Formula	Functional	Electron barrier [eV]
Os(0001) on MgGa2O4(001) (spinel structure)	ML-r2SCAN+rVV10 with HSE06 band edges	1.78
Al(001)/rutile-type GeO$_{2}$(100) interface	ML-r2SCAN+rVV10 with HSE06 band edges	-0.12
Ni(111)/ZnTiO$_{3}$(0001) interface	ML-r2SCAN+rVV10 with HSE06 band edges	2.08
Ag(111) on GaN(10−10) (wurtzite structure)	ML-r2SCAN+rVV10 with HSE06 band edges	1.45